Neural-network predictions for real and hypothetical materials (not calculations).

We ran ML-DFT-HSE06 on amorphous As78Mg22 oxynitride with 34% N (remark: a learned potential made the glass) and found that its estimated band gap including tail states is 3.38 eV.
We ran ML-r2SCAN+U and HSE06 on Li4CoSbO6 [C2] and found that its low-frequency dielectric constant is 12.6.
When a Eu atom occupying a La lattice site in La2Si2O7 [C2/m] is calculated with ML-DFT-HSE06 (remark: further charges may be stable), the (0/1-) defect level above the top of the valence band is 3.72 eV.
We ran ML-DFT-r2SCAN on ScS2 [P21/c] and found that its high-frequency relative permittivity is 10.3.
We ran ML-DFT-HSE06 on the InScO3 (10-11) surface [R-3] (from the bulk band edges) and found that its IP is 7.83 eV.
We ran an ML model of a dielectric-dependent hybrid with spin–orbit coupling on a LaScO3/NaSb0.5Ta0.5O3 heterostructure grown on PbSnO3(001) (remark: this method failed a lab check) and found that its valence-band offset (LaScO3 minus NaTa0.5Sb0.5O3) is 0.25 eV.
We ran ML-DFT-r2SCAN on MgCoIrS4 [Imma] and found that its m_h* is 1.92 mₑ.
We ran ML-r2SCAN with HSE06's shift on amorphous Mg41Nb34Hf25 oxide (remark: a learned potential made the glass; this method failed a lab check) and found that its estimated band gap energy by the Tauc method is 4.47 eV.
When the BaSO4 (100) surface [I-4] is calculated with ML-DFT-r2SCAN, the IP is 7.19 eV.
When amorphous La18.6Zr13.8Ge4O63.6 is calculated with ML-DFT-r2SCAN (remark: a learned potential made the glass), the static dielectric constant ε_0 is 22.7.
We ran ML-DFT-r2SCAN on the interface between crystalline ReNbN2 and a-Al2O3, with 4.5 interfacial O atoms per nm² (remark: a learned potential made the glass) and found that its rigid work of separation is 3.47 J/m^2.
When the La5GeSi2 (100) surface [I4/mcm] is calculated with ML-DFT-r2SCAN, the surface energy per unit area is 0.91 J/m^2.